Predictions of a model fitted to DFT for known or invented materials

ML-r²SCAN+rVV10 run on CsSmTe2 in P63/mmc finished: in-plane (ab) hole effective mass = 0.5 m0
ML-r²SCAN run on Y₆V₂NiPd₂₅ in Immm finished: second-order elastic constant C13 = 109 GPa
ML-r²SCAN run on Ta₆Al₈P₃S₃O₂ in P4/mmm finished: ρ·λ = 27 ×10⁻¹⁶ Ω m²
ML-r²SCAN run on BaSr₂Ir₃F₁₈ in Pm finished: modulus of hydrostatic compression = 40 GPa